- a-Al0.41Te0.31Ta0.19La0.09O1.041N0.536: ML-r2SCAN meta-GGA (remark: a learned potential made the glass) ΔE_f -2.0 eV/atom
- amorphous Ge57Ag18S25: ML-r2SCAN+rVV10 (remark: a learned potential made the glass) energy of formation 0.0 eV/atom
- YPt3P (I4mm): ML-r2SCAN meta-GGA plasma frequency 3.9 eV
- CsCu2O4 (110) (P2/c): ML-r2SCAN meta-GGA E_vac − E_VBM 4.7 eV
- BaPb2Cl6 (P-31m): ML-r2SCAN meta-GGA predicted band gap 4.3 eV
- LaZn7 (Fm-3m): ML-r2SCAN meta-GGA plasma frequency 5.7 eV
- Mn2La2O7 (Fd-3m), neutral O vacancy, O-rich: ML-r2SCAN meta-GGA E_form 2.8 eV
- crystalline Nb3Ru in contact with a-ZrO2, with 4.5 interfacial O atoms per nm²: ML-r2SCAN meta-GGA (remark: a learned potential made the glass) unrelaxed work of adhesion 3.4 J/m2
- La5AgIn (P-43m): ML-r2SCAN meta-GGA predicted band gap 0.0 eV
- Li5Cd4GeAs3 (P-42m), (111) surface: ML-r2SCAN meta-GGA surface energy per unit area 0.5 J/m2
- Cs2AgNbSe4 (Fddd), neutral Se vacancy, Se-rich: ML-r2SCAN+rVV10 E_form 3.2 eV
- SnBi4O9 (Cmc21), temperature: 300: ML-r2SCAN meta-GGA isotopically pure average lattice thermal conductivity at 300 K (r2SCAN, BTE) 1.3 W/m·K